Machine-learning estimates, not calculations

Crystal	Method	Remark	Work of separation W$_{sep}$ [J m-2]
TaN(10-10) (P-62m) covered by trigonal Ta$_2$C(10-10)	ML-estimated r²SCAN+rVV10	-	5.6
rhombohedral Ba$_2$PCl(0001) covered by fcc Au(110)	ML-estimated r²SCAN+rVV10	this method failed a lab check: work of separation	0.6
P63/mmc SrIn2P2(0001) on Cmm2 V2MoO8(010)	ML-estimated r²SCAN+rVV10	-	1.8
Pm-3m Sr3BiN(110) on R3c BiAlO3(11-20)	ML-estimated r²SCAN+rVV10	-	1.7
tetragonal Bi$_2$O$_2$Te(101) covered by tetragonal FePd(001)	ML-estimated r²SCAN+rVV10	this method failed a lab check: work of separation	2.2
Pm-3m TbHg(111) on P4/mmm CoPt(100)	ML-estimated r²SCAN+rVV10	-	4
cubic ScPtSb(110) covered by monoclinic ZrS$_3$(001)	ML-estimated r²SCAN+rVV10	-	0.9
Pnnm PtGe2(010) on P4/mbm YB4(110)	ML-estimated r²SCAN+rVV10	-	2.4
orthorhombic PbBr$_2$(100) covered by orthorhombic Nb$_5$B$_6$(010)	ML-estimated r²SCAN+rVV10	this method failed a lab check: work of separation	1.6
tetragonal YB$_4$(100) covered by hexagonal Ru(10-11)	ML-estimated r²SCAN+rVV10	-	3.3
Fm-3m VH2(111) on I4/mcm Nb5Ge3(101)	ML-estimated r²SCAN+rVV10	-	2.8
cubic ScN(100) covered by rhombohedral CuInO$_2$(01-12)	ML-estimated r²SCAN+rVV10	-	2
double perovskite Ca$_3$WO$_6$(10-1) covered by half-Heusler VFeSb(110)	ML-estimated r²SCAN+rVV10	-	2
tetragonal Ag$_2$BaGeS$_4$(110) covered by orthorhombic Ag$_3$AsS$_4$(010)	ML-estimated r²SCAN+rVV10	-	0.5
hexagonal TaSi$_2$(0001) covered by bcc Nb(100)	ML-estimated r²SCAN+rVV10	-	4.4
R-3m PtTe(0001) on I4/mmm Cs2HgO2(101)	ML-estimated r²SCAN+rVV10	this method failed a lab check: work of separation	0.3